Neither calculated nor measured, every value below is a machine-learned model's estimate of what the named method would find. Some random noise has been added.

System: one F atom in place of a host Ge atom as a nearest neighbour of B at an interstitial site in SiGe (F-43m); functional: ML-HSE06; neutral-pair binding energy (positive when the pair is more stable than its separate neutral parts): 4.19 eV.
The ML-HSE06 value of the total binding energy (fully separated minus clustered, neutral charge states throughout) for a monovacancy with two P and two Sn substituted in its first shell in germanium is 4.1 eV.
The ML-HSE06 functional places the pair binding energy for the Co-on-Si substitution as a nearest neighbour of Cu on a host lattice site in Si (remark: all defects neutral) at about 0.8 eV.
ML-HSE06 | the defect in silicon made by adding an interstitial Mo atom to the vacancy-dopant cluster ZnV (remark: all defects neutral) | binding energy of the added interstitial | about 2.78 eV
The binding energy (cost of moving the two defects far apart, all species neutral) obtained with ML-HSE06 for SiGe containing a single O atom replacing Ge and F substituting for Ge as nearest neighbours is 1.23 eV.
Within the ML-HSE06 approximation, the defect-pair binding energy for the first-neighbour pair formed by an extra C atom between lattice sites and one Zr atom in an interstitial position in SiGe, ordered as zinc blende (the real alloy is random) (remark: all defects neutral) takes the value 2.1 eV.
For a pair of adjacent defects in Si comprising F on the Si sublattice and an interstitial vanadium atom, the association energy (energy released on pairing, with all species neutral) expected from ML-HSE06 is 2.6 eV.
ML-HSE06 | a vacancy decorated with three Bi and one S on adjacent substitutional sites in Si (Fd-3m) (remark: all defects neutral) | overall binding energy | 8.3 eV
Evaluating the pair binding strength (energy by which the neutral pair lies below its separate neutral constituents) for the nearest-neighbour pair of an empty Ge lattice site and Mg on the Si sublattice in SiGe (F-43m) with ML-HSE06 gives about 2.30 eV.
As for Li at an interstitial site attached to the vacancy-dopant cluster Be2V in Si (Fd-3m), the incremental binding energy (separate cluster and interstitial minus the combined complex, all neutral) with ML-HSE06 comes out at 1.9 eV.
For the defect in germanium made by adding a single Al interstitial to a monovacancy with two S substituted in its first shell, the sequential binding energy (energy with which the preformed neutral cluster holds one further neutral interstitial) at the ML-HSE06 level of theory is about 3.7 eV.
Here the pair binding energy (neutral charge states, negative if unbound) for substitutional La on the Si site as a nearest neighbour of substitutional Ru on the Si site in SiGe is given by ML-HSE06 as 0.7 eV.
The value we adopt for the ML-HSE06 binding energy (drop in energy from two distant neutral defects to one neutral pair) of an extra Ag atom between lattice sites and a single Hf interstitial side by side in silicon is 0.8 eV.
Using ML-HSE06, we find that the pair binding strength (energy by which the neutral pair lies below its separate neutral constituents) for silicon with a substitutional Li atom sitting right next to a substitutional Cd atom is 1.74 eV.
